Estimates for ideal, clean interfaces

rhombohedral KDyS2(10-14) covered by hexagonal MgB2(10-11) was studied in ML-estimated r2SCAN+rVV10 (remark: this method failed a lab check: work of separation), where its work of separation equals 1 J/m².
NaF(001) covered by Li(110) was studied in ML-estimated r2SCAN+rVV10 (remark: this method failed a lab check: a work of adhesion's change between two substrates), where its work of separation equals 0.5 J/m².
Within ML-estimated r2SCAN+rVV10, orthorhombic Ca2Ge(001) covered by cubic TiRu(110) (remark: this method failed a lab check: work of separation) is found to have a work of separation of 2 J/m².
Within ML-estimated r2SCAN+rVV10, Fm-3m ScSb(100) on I41md TaAs(001) is found to have a work of separation of 2.6 J/m².
tetragonal MnGa(001) covered by tetragonal Nb3Si(100) was studied in ML-estimated r2SCAN+rVV10, where its work of separation equals 3.9 J/m².
Within ML-estimated r2SCAN+rVV10, tetragonal AlGaAs2(100) [zincblende (110)] covered by tetragonal Ba2ZrO4(001) is found to have a work of separation of 0.8 J/m².
cubic Cu3TaS4(100) covered by β-Co(100) was studied in ML-estimated r2SCAN+rVV10 (remark: this method failed a lab check: work of separation), where its work of separation equals 1.9 J/m².
P-3m1 Sc2C(0001) on Fd-3m Ge(100) was studied in ML-estimated r2SCAN+rVV10 (remark: this method failed a lab check: work of separation), where its work of separation equals 2.8 J/m².
Within ML-estimated r2SCAN+rVV10, HfN(001) covered by Ce(001) (remark: this method has passed no lab check, and failed one on pairs that react) is found to have a work of separation of 2.4 J/m².
Within ML-estimated r2SCAN+rVV10, Fm-3m ScB12(110) on Pna21 LiB3O5(100) (remark: this method failed a lab check: work of separation) is found to have a work of separation of 1.7 J/m².
P63/mmc Ti(0001) on Pnma Ir3Si4(100) was studied in ML-estimated r2SCAN+rVV10, where its work of separation equals 4.4 J/m².
P63/mmc LiNbO2(0001) on R-3m B6P(01-12) was studied in ML-estimated r2SCAN+rVV10, where its work of separation equals 0.8 J/m².